Estimates, from a fitted model

Columns: ML-estimated bandgap [electron volts]; ML-estimated Debye temperature [K]
NiPO3 is 4.11 492
K1.9Rb0.1Se2 is 1.80 179
Ba3Se3O8F is 4.51 265
NaN is 1.56 387
Na0.6H0.4TbO2 is 5.05 389
Bi2Nd4S5Br8 is 1.89 179
Ti3Sc2SrO10 is 3.25 578
In2Na2SiSe6 is 2.64 176
PbO3 is 2.15 252
Cs2Sn3Sb1.98Ta0.02S10 is 2.27 186
Cs2Sn6O13 is 3.47 384
Ca2GdTaO6 is 4.75 456
Cs3Sm3Ga2Te3Se6 is 1.92 158
TlCd0.92Zn0.08Sb is 0.32 129
Na0.2Li0.8Cl is 8.75 377
PSI is 2.31 153
Bi1.99Ni0.01S3 is 1.24 194
SN2 (#92) is 4.21 218
TiSn2In4Ge2S14 is 1.84 234
Sc6SeO12 is 4.44 611
In2S5Sr4Te2 is 2.33 227
Zn0.4Ni0.6Sc2S4 is 1.43 374
Dy6Sr(SiS7)2 is 2.67 300
HgCdSeI (#33) is 2.09 113
Sr3Dy1.94Fe0.06P4S16 is 2.80 263
Al2Se2.12S0.88 (#9) is 3.41 286
Cs3P is 1.05 108
rubidium hydrosulfide (RbHS) is 4.42 175
Al1.51La0.49O3 is 6.50 608
PS2O8 is 7.35 297
AgAlCl4 is 4.93 151
Sr3SN is 1.53 303